Estimates for ideal, clean interfaces

hexagonal zirconium (0001)/orthorhombic AgCd₂GaS₄ (100) interface by ML-predicted r2SCAN+rVV10 (remark: this method failed a lab check: work of separation) => work of separation 2.71 J/m²
barium (110)/dimolybdenum nitride (101) by ML-predicted r2SCAN+rVV10 (remark: this method has passed no lab check, and failed one on pairs that react) => work of separation 2.37 J/m²
tetragonal TaRu (101)/hexagonal titanium (0001) interface by ML-predicted r2SCAN+rVV10 => work of separation 4.68 J/m²
cubic ScNi₂ (110)/orthorhombic platinum digermanide (110) interface by ML-predicted r2SCAN+rVV10 => work of separation 3.25 J/m²
orthorhombic BiTi₈O₇ (010)/tetragonal diplatinum silicide (100) interface by ML-predicted r2SCAN+rVV10 => work of separation 2.6 J/m²
Pnma Cr3C(011) on Fd-3m HfMo2(100) by ML-predicted r2SCAN+rVV10 => work of separation 5.15 J/m²
orthorhombic Sr₃As₄ (110)/tetragonal AgLaOS (102) interface by ML-predicted r2SCAN+rVV10 => work of separation 0.87 J/m²
tetragonal dihafnium silicide (001)/cubic cesium lead fluoride (100) interface by ML-predicted r2SCAN+rVV10 (remark: this method failed a lab check: work of separation) => work of separation 2.33 J/m²
Im-3m W(100) on P63/mmc Nd(0001) by ML-predicted r2SCAN+rVV10 => work of separation 3.45 J/m²
Pb(001) on IrO2(101) (rutile structure) by ML-predicted r2SCAN+rVV10 (remark: this method has passed no lab check, and failed one on pairs that react) => work of separation 1.74 J/m²
Fm-3m Co2FeAl(111) on P63/mmc PdTe(10-11) by ML-predicted r2SCAN+rVV10 => work of separation 2.83 J/m²
orthorhombic Pt₂Ge₃ (001)/hexagonal scandium diboride (112̄0) interface by ML-predicted r2SCAN+rVV10 => work of separation 3.64 J/m²
cubic titanium nitride (100)/hexagonal neodymium (0001) interface by ML-predicted r2SCAN+rVV10 => work of separation 1.68 J/m²
R-3 Mo3Te4(01-12) on R-3m CaCN2(01-12) by ML-predicted r2SCAN+rVV10 (remark: this method failed a lab check: work of separation) => work of separation 0.38 J/m²
cubic copper (100)/silica (001) [P4₁2₁2] interface by ML-predicted r2SCAN+rVV10 (remark: this method failed a lab check: work of separation) => work of separation 1.64 J/m²
nickel (001)/YLF (112) by ML-predicted r2SCAN+rVV10 (remark: this method failed a lab check: a work of adhesion's change between two substrates) => work of separation 0.69 J/m²
cubic germanium (100)/tetragonal silver gallium sulfide (101) interface by ML-predicted r2SCAN+rVV10 => work of separation 1 J/m²
cubic TiW (110) [bcc (110)]/hexagonal calcium monophosphide (101̄0) interface by ML-predicted r2SCAN+rVV10 (remark: this method failed a lab check: work of separation) => work of separation 2.73 J/m²
rhenium (0001)/lithium chloride (001) by ML-predicted r2SCAN+rVV10 (remark: this method failed a lab check: a work of adhesion's change between two substrates) => work of separation 0.34 J/m²
cubic MgAg (111)/tetragonal titanium aluminide (001) interface by ML-predicted r2SCAN+rVV10 => work of separation 2.87 J/m²
C2/m NbSb2(001) on Fm-3m Au(111) by ML-predicted r2SCAN+rVV10 => work of separation 2.4 J/m²
monoclinic Pt₃Si (111̄)/hexagonal magnesium (0001) interface by ML-predicted r2SCAN+rVV10 => work of separation 3.12 J/m²
Pm-3m YPt3(110) on Fm-3m TiN(100) by ML-predicted r2SCAN+rVV10 => work of separation 2.73 J/m²
P4/mmm FePt(100) on Pnma K2SO4(001) by ML-predicted r2SCAN+rVV10 (remark: this method failed a lab check: work of separation) => work of separation 0.49 J/m²
orthorhombic strontium zirconate (001)/rhombohedral cesium germanium iodide (112̄0) interface by ML-predicted r2SCAN+rVV10 => work of separation 0.95 J/m²
Pm-3m ThRh3(110) on P63/mmc AgCoO2(10-10) by ML-predicted r2SCAN+rVV10 (remark: this method failed a lab check: work of separation) => work of separation 2.56 J/m²
Fm-3m Pt(110) on C2/m Nb2Se(100) by ML-predicted r2SCAN+rVV10 => work of separation 3.41 J/m²
Ir(001) on LaOCl(001) (matlockite structure) by ML-predicted r2SCAN+rVV10 (remark: this method failed a lab check: a work of adhesion's change between two substrates) => work of separation 0.81 J/m²
cubic LaCd (110)/trigonal erbium oxyselenide (0001) interface by ML-predicted r2SCAN+rVV10 (remark: this method failed a lab check: work of separation) => work of separation 1.54 J/m²
trigonal MgBe₂N₂ (0001)/hexagonal MgMoN₂ (101̄0) interface by ML-predicted r2SCAN+rVV10 => work of separation 1.27 J/m²
cubic ThRh₃ (100)/tetragonal iron platinum (101) interface by ML-predicted r2SCAN+rVV10 => work of separation 3.74 J/m²
tetragonal molybdenum monoboride (001)/orthorhombic YGe (010) interface by ML-predicted r2SCAN+rVV10 => work of separation 2.94 J/m²